Estimated by a model fitted to DFT

* monoclinic Ga2O3, silver on the gallium site paired with interstitial cobalt: ML-estimated HSE06 binding energy (positive means attraction) for Ag_Ga× + Co_i•• -> (Ag_Ga-Co_i)•• 0.58 eV
* GaAs, migration of the P_Ga–V_Ga pair, q=-1: ML-estimated r²SCAN migration barrier 2.72 eV
* α-quartz SiO2, arsenic on the silicon site paired with interstitial lithium: ML-predicted HSE06 (remark: shallow levels aren't counted) transition level ε(+2/+1) measured from the VBM 2.83 eV
* AlN, arsenic on the nitrogen site paired with interstitial carbon: surrogate HSE06 binding energy (positive means attraction) for As_N× + C_i•• -> (As_N-C_i)•• 1.25 eV
* monoclinic ZrO2, phosphorus on the oxygen site paired with rhenium on the zirconium site: ML-predicted HSE06 binding energy (positive means attraction) for Fermi level at the conduction band minimum 0.46 eV
* 4H-SiC, aluminum on the carbon site paired with boron on the silicon site: ML-estimated HSE06 (remark: shallow levels aren't counted) transition level ε(+1/0) measured from the VBM 0.88 eV
* polar orthorhombic HfO2 (Pca21, #29), aluminum on the hafnium site paired with rhenium on the hafnium site: ML-estimated HSE06 (remark: shallow levels aren't counted) transition level ε(-2/-3) measured down from the CBM 1.01 eV
* ceria (CeO2) (Fm-3m, #225), barium on the cerium site paired with fluorine on the oxygen site: ML-estimated HSE06 binding energy (positive means attraction) for neutral defects 3.08 eV